Within ML-r²SCAN+U+rVV10, Co2ZrSnO6 (Pmn2_1, No. 31) is found to have a formation energy of -2.19 eV/atom. Within ML-r²SCAN+rVV10, Rb2HgCl2F2 (Pm, No. 6) is found to have a formation energy of -2.09 eV/atom.